These calculated values have been blurred a little, so none is exact.

Q: What is the approximate r²SCAN energy change on moving from the main interface site to an interstitial site in the bulk of silicon for Br in an interfacial interstitial site of the Ge-on-Si(110) heterostructure (1.59·10¹⁴ at./cm²) (remark: another sort of site lies lower)? A: about 0.3 eV.
The approximate r²SCAN energy change on moving from the main interface site to an interstitial site in the interface for interstitial Cu at the Si0.75Ge0.25/Si(110) interface (1.19·10¹⁴ at./cm²) (remark: the alloy is an ordered stand-in) is -0.03 eV.
Density functional theory with approximate HSE06 puts the energy change on moving from the main interface site to an interstitial site in the bulk of germanium for H as an interstitial at the interface of Ge on Si(111) (1.95×10¹⁴ per cm²) at about 0.04 eV.
For the energy for As-site substitution in the seventh In0.5Ga0.5As atomic plane with respect to the main interfacial site for P replacing As at the interface between In0.5Al0.5As and the In0.5Ga0.5As(001) substrate (1.44·10¹⁴ at./cm²), the approximate r²SCAN value is about 0.08 eV.
With exchange and correlation described by approximate r²SCAN, the ΔE vs. main interface site (Ge site, Si0.5Ge0.5 atomic layer 1) for interstitial Br at the Si0.5Ge0.5/Si(110) interface (1.19·10¹⁴ at./cm²) (remark: another sort of site lies lower; the alloy is an ordered stand-in) is -0.21 eV.
Density functional theory with approximate r²SCAN puts the energy change on moving from the main interface site to an interstitial site in the interface for F as an interstitial at the interface of Si0.75Ge0.25 on Si(001) (1.69×10¹⁴ per cm²) (remark: the alloy is an ordered stand-in) at -0.02 eV.
System: Mg in place of Ge or Si at the interface of Si on Si0.75Ge0.25(001) (1.66×10¹⁴ per cm²) (remark: the alloy is an ordered stand-in); functional: approximate r²SCAN; dopant energy on the Si sublattice deep inside Si0.75Ge0.25, relative to the primary interface site: 0.06 eV.
The approximate r²SCAN data give the energy change on moving from the main interface site to an interstitial site in the interface for interstitial Cu at the In0.5Al0.5P/In0.5Ga0.5P(001) interface (1.55·10¹⁴ at./cm²) as -0.02 eV.
At the approximate HSE06 level, the dopant energy on the P sublattice deep inside InP, relative to the primary interface site for the S-for-As or S-for-P substitution at the heterointerface of In0.5Al0.5As on (001)-oriented InP (1.43·10¹⁴ at./cm²) is -0.01 eV.
The predicted substitutional impurity energy in the bulk of the silicon, referenced to the principal interfacial site for the Si0.75Ge0.25/Si(110) heterostructure with an interfacial Ge or Si atom replaced by In (1.19·10¹⁴ at./cm²) (remark: the alloy is an ordered stand-in), using approximate r²SCAN, is about 0.07 eV.
[approximate r²SCAN] The energy change on moving from the main interface site to an interstitial site in the interface for H as an interstitial at the interface of In0.5Ga0.5P on GaAs(001) (1.56×10¹⁴ per cm²) is about -0.01 eV.
